Estimates, from a fitted model

compound | ML-estimated formation enthalpy [eV/atom]
Sc$_2$F$_5$ is -3.99
ClHo3O4 is -3.75
RbReS4 (Pnma) is -0.68
cubic K$_2$NaInBr$_6$ (No. 225) is -1.62
silver(I) phosphide is 0.03
GeAs2O7 is -1.56
Sm2CrN3 is -1.43
Rh$_2$NiC is -0.05
FeAg$_{0.7}$Na$_{0.3}$O$_2$ is -1.34
NaPrI$_4$ is -1.59
EuSF is -3.07
Li24GaGe3ClO19 is -2.21
HgH$_{12}$SO$_{10}$ is -1.01
InPt is -0.55
HoTl$_2$Co$_2$AgF$_{10}$ is -2.53
rhombohedral Sb$_7$Sn$_{20}$ (No. 148) is -0.07